ML estimates for known or invented materials.

Crystal  Symmetry  System  Method  Remark  Result
TaBO4 (110) [I4_1/amd]/AlInP2 (100) [P-4m2] [zincblende (110)] stack  -  -  ML-r2SCAN+rVV10 with HSE06 band edges  -  valence offset (film less substrate) -3.3 eV
monoclinic Ti4Ga2CuTe10  C2/m  -  ML-HSE06  -  predicted band gap 0.0 eV
ZrO2 (100) [Pca2_1]/PbTiO3 (210) [P4mm] stack  -  -  ML-r2SCAN+rVV10 with HSE06 band edges  -  valence offset (film less substrate) -1.6 eV
SnS monolayer contacted by Cu (111)  -  -  ML-r2SCAN+rVV10  -  unrelaxed work of separation 1.0 J/m²
SiGe (110) covered by Zn  -  -  ML-r2SCAN  -  interface energy 0.8 J/m²
hexagonal Ti6Ru6AsP5  P-62m  -  ML-r2SCAN+rVV10  -  bulk modulus 235 GPa
trigonal CdGaAsO  P-3  -  ML-r2SCAN+rVV10  -  electron effective mass 0.11 m_e
P2O5–Bi2O3 glass (62 mol% P2O5, 38 mol% Bi2O3)  -  -  ML-r2SCAN+rVV10  a learned potential made the glass  formation energy -2.0 eV/atom
trigonal Hf4CN3  P-3m1  -  ML-PBEsol  -  predicted band gap 0.0 eV
(100) monoclinic MnRhSb6 surface  C2/m  -  ML-r2SCAN  -  surface energy 0.7 J/m2
Hf47Ge10Se43 glass (at.%)  -  -  ML-r2SCAN with HSE06's shift  a learned potential made the glass; this method failed a lab check  predicted Tauc gap 2.4 eV
BaCuGe2O6  I41/acd  neutral O vacancy, O-rich  ML-r2SCAN  -  formation energy 3.3 eV
amorphous Si80Sr20 oxynitride with 52% N  -  -  ML-r2SCAN+rVV10  a learned potential made the glass  formation energy -2.0 eV/atom
tetragonal Co3Si2Au6O16  I4_1/a  -  ML-r2SCAN  -  hole mass 9 m_e
cubic DyNiGa  Pm-3m  -  ML-r2SCAN+rVV10  -  formation energy -0.6 eV/atom
tetragonal Cs2SnBrCl5  I4mm  -  ML-r2SCAN+rVV10  -  electron effective mass 0.6 m_e